Within ML-r²SCAN on a learned potential's paths, technetium vacancy migration in O5 Sc2 Tc1 (P-1, No. 2) (ion charge: 3, path: the easiest) is found to have a migration energy of 3.36 eV.